Estimated by a model fitted to DFT

P63/mcm Zr5Al3C(10-11) on Pmmn TaNi3(010); ML-predicted r2SCAN+rVV10; work of separation: 4.81 J/m2
P4/mmm CuAu(101) on P63mc BeO(11-20); ML-predicted r2SCAN+rVV10 (remark: this method failed a lab check: work of separation); work of separation: 0.69 J/m2
cubic RhSi(100)/hexagonal MgB2(10-10); ML-predicted r2SCAN+rVV10; work of separation: 2.73 J/m2
rhombohedral LiTaO3(11-20)/rhombohedral LaAlO3(11-20); ML-predicted r2SCAN+rVV10; work of separation: 3.38 J/m2
I4/mcm CuAl2(101) on P6/mmm NbAu2(10-10); ML-predicted r2SCAN+rVV10; work of separation: 3.75 J/m2
CaF2-type NiSi2(111)/hexagonal Tc(10-10); ML-predicted r2SCAN+rVV10; work of separation: 3.77 J/m2
antifluorite Rh2P(111)/tetragonal Ca2ZnN2(110); ML-predicted r2SCAN+rVV10 (remark: this method failed a lab check: work of separation); work of separation: 1.77 J/m2
β-Mn-type Mo3Al2C(110)/cubic RbAu(110); ML-predicted r2SCAN+rVV10 (remark: this method failed a lab check: work of separation); work of separation: 1.46 J/m2
orthorhombic YGe3(010)/monoclinic Ni3Sn4(001); ML-predicted r2SCAN+rVV10; work of separation: 2.16 J/m2
face-centered cubic Pt(110)/tetragonal BaTiO3(100); ML-predicted r2SCAN+rVV10 (remark: this method failed a lab check: work of separation); work of separation: 1.82 J/m2
tetragonal Ta5Si3(110)/cubic TiCoSb(110); ML-predicted r2SCAN+rVV10 (remark: this method failed a lab check: work of separation); work of separation: 3.24 J/m2
R-3m RbTmO2(10-14) on I41/a SrZnF4(101); ML-predicted r2SCAN+rVV10; work of separation: 0.99 J/m2
Al3Sc(111) on MgF2(101) (rutile structure); ML-predicted r2SCAN+rVV10 (remark: this method failed a lab check: a work of adhesion's change between two substrates); work of separation: 0.78 J/m2
I41/amd Sn(100) on P63/mmc ZrNi3(10-11); ML-predicted r2SCAN+rVV10; work of separation: 3.39 J/m2
Tl(0001) on top of Ca-terminated CaTiO3(010); ML-predicted r2SCAN+rVV10 (remark: this method failed a lab check: a work of adhesion's change between two substrates); work of separation: 0.48 J/m2
Fm-3m Ac(100) on Fm-3m Pt(110); ML-predicted r2SCAN+rVV10; work of separation: 4.75 J/m2
monoclinic BaBiO3(111)/rhombohedral RbTbSe2(10-14); ML-predicted r2SCAN+rVV10; work of separation: 0.89 J/m2
monoclinic BiVO4(010)/wolframite-type InNbO4(110); ML-predicted r2SCAN+rVV10; work of separation: 0.94 J/m2
A15 Nb3Au(110)/orthorhombic FeAl6(100); ML-predicted r2SCAN+rVV10; work of separation: 3.96 J/m2
I4/mcm TiSb2(110) on P63/mmc Re(0001); ML-predicted r2SCAN+rVV10; work of separation: 3.26 J/m2
trigonal GaPO4(0001)/trigonal Ag2BaS2(0001); ML-predicted r2SCAN+rVV10; work of separation: 0.63 J/m2
P63/mmc Ti3Al(0001) on P63/mmc Ru(0001); ML-predicted r2SCAN+rVV10; work of separation: 5.48 J/m2
P-1 In4Sn3O12(001) on I-42d CuGaS2(110); ML-predicted r2SCAN+rVV10; work of separation: 1.11 J/m2
tetragonal CoSn2(101)/cubic FeNi3(111); ML-predicted r2SCAN+rVV10; work of separation: 2.78 J/m2
Pmmn Cu3Sn(100) on Pnma Ir2Si(001); ML-predicted r2SCAN+rVV10; work of separation: 2.99 J/m2
tetragonal Nb3Si(100)/face-centered cubic Au(100); ML-predicted r2SCAN+rVV10; work of separation: 3.47 J/m2
Cc Cu2SiSe3(010) on C2/m Zn2V2O7(021); ML-predicted r2SCAN+rVV10; work of separation: 1.02 J/m2
hexagonal TiB2(10-12)/cubic PbTiO3(100); ML-predicted r2SCAN+rVV10 (remark: this method failed a lab check: work of separation); work of separation: 2.66 J/m2
cubic CoGa(110)/cubic MgAl2O4(110); ML-predicted r2SCAN+rVV10 (remark: this method failed a lab check: work of separation); work of separation: 1.06 J/m2
CsCl-type YbPd(110)/rhombohedral Bi(0001); ML-predicted r2SCAN+rVV10; work of separation: 1.17 J/m2
P21/c HfO2(10-1) on Ibam Ba2ZnAs2(110); ML-predicted r2SCAN+rVV10; work of separation: 0.89 J/m2
monoclinic AlNbO4(20-1)/trigonal AgScSe2(10-14); ML-predicted r2SCAN+rVV10; work of separation: 0.93 J/m2